Please note that all values here are machine-learned estimates of the indicated method's results, not actual calculations or measurements. Some random noise has been added.

The entry for a cluster of three S substituted next to a vacancy in silicon after capturing an extra O atom between lattice sites records the ML-estimated HSE06 interstitial detachment energy (cost of moving the added interstitial far from the cluster, all species neutral) as 1.23 eV.
Applied to a single F interstitial and Ba at a site normally held by Ge in adjacent positions in the SiGe lattice, ML-estimated HSE06 gives the complex binding energy (sum of the two neutral formation energies minus that of the neutral pair) as 2.42 eV.
Applied to an interstitial H atom next to the Na-on-Ge substitution in SiGe, ordered as zinc blende (the real alloy is random), ML-estimated HSE06 gives the neutral complex binding energy as 2.4 eV.
This section concerns Sn at a site normally held by Ge directly beside the F-on-Ge substitution in germanium, whose pair binding strength (energy by which the neutral pair lies below its separate neutral constituents) in ML-estimated HSE06 is 1.0 eV.
The ML-estimated HSE06 functional places the defect binding energy (pair and separate parts all uncharged, positive means bound) for the nearest-neighbour configuration of Y substituting for Ge and Au at an interstitial site in Ge at 2.6 eV.
The ML-estimated HSE06 prediction for the interstitial trapping energy of the B2V cluster in silicon after capturing S at an interstitial site (remark: all defects neutral) is 5.5 eV.
With exchange and correlation described by ML-estimated HSE06, the pair binding energy (neutral charge states, negative if unbound) for silicon with the F_i defect sitting right next to the F_Si substitutional defect is about 2.7 eV.
The ML-estimated HSE06 prediction for the pair binding energy (neutral charge states, negative if unbound) of Si containing the Pd interstitial and a single W interstitial as nearest neighbours is 1.2 eV.
We report the ML-estimated HSE06 neutral binding energy (referenced to the two isolated neutral defects, positive if pairing is favoured) for silicon with the Pd_Si substitutional defect sitting right next to an interstitial S atom as 1.64 eV.
In this work, the pair binding strength (energy by which the neutral pair lies below its separate neutral constituents) for a defect pair in silicon with the Co interstitial next to one Zr atom in place of a host Si atom at the ML-estimated HSE06 level is 1.90 eV.
Here the total complex binding energy (summed formation energies of the neutral constituents minus that of the neutral cluster) for a cluster of two S and two Te substituted next to a vacancy in silicon is given by ML-estimated HSE06 as about 11.1 eV.
The interstitial detachment energy (cost of moving the added interstitial far from the cluster, all species neutral) for silicon containing interstitial C attached to a dopant-vacancy complex of composition In3V, according to ML-estimated HSE06, is about 3.7 eV.
